MgY₂Rh₃ (No. 123) by ML-r2SCAN → visible light transmittance of a 10 nm film 39 %
Sc4SiPTe2 (P2/m) by ML-r2SCAN → visible light transmittance of a 10 nm film 37 %